Estimated by a model fitted to DFT

With surrogate r²SCAN+rVV10, we obtain for orthorhombic CoB (110) on a cubic YPt3 (100) substrate a work of separation W_sep of 4.27 J m⁻².

With surrogate r²SCAN+rVV10, we obtain for D03 Fe3Al (100) on an α-Pt2Si (101) substrate a work of separation W_sep of 3.48 J m⁻².

With surrogate r²SCAN+rVV10, we obtain for triclinic Nb2Se9 (001) on a hexagonal LaSeF (10-10) substrate a work of separation W_sep of 0.36 J m⁻².

With surrogate r²SCAN+rVV10, we obtain for tetragonal Ni2B (110) on a cubic TmAu (110) substrate a work of separation W_sep of 3.64 J m⁻².

Calculations on cubic ScAs (100) on a tetragonal ThOSe (001) substrate with surrogate r²SCAN+rVV10 (remark: this method failed a lab check: work of separation) yield a work of separation W_sep of 1.11 J m⁻².

With surrogate r²SCAN+rVV10, we obtain for Fe (110) on top of anti-CdI2-type Nb2C (01−12) (remark: this method has passed no lab check, and failed one on pairs that react) a work of separation W_sep of 3.74 J m⁻².

With surrogate r²SCAN+rVV10, we obtain for cubic MgAu (111) on a hexagonal MgB2 (10-10) substrate a work of separation W_sep of 2.34 J m⁻².

Calculations on bcc Nb (110) on a rhombohedral Ba2NF (10-14) substrate with surrogate r²SCAN+rVV10 (remark: this method failed a lab check: work of separation) yield a work of separation W_sep of 1.61 J m⁻².

With surrogate r²SCAN+rVV10, we obtain for cubic TiIr3 (110) on a hexagonal Ta2GaC (0001) substrate a work of separation W_sep of 6.37 J m⁻².

Calculations on cubic Cs2PtCl6 (100) on a rhombohedral RbSmS2 (0001) substrate with surrogate r²SCAN+rVV10 yield a work of separation W_sep of 0.49 J m⁻².

Calculations on cubic Fe (110) on an antiperovskite Ti3AlN (111) substrate with surrogate r²SCAN+rVV10 yield a work of separation W_sep of 5.07 J m⁻².

Calculations on cubic GaAs (100) on a tetragonal SrWO4 (001) substrate with surrogate r²SCAN+rVV10 yield a work of separation W_sep of 0.8 J m⁻².